Approximate values from a learned model for materials that may not exist (not calculations).

## BaBe2(BiO3)2 (Fddd)
ML-r2SCAN results
highest infrared-active longitudinal optical mode frequency: 966 cm⁻¹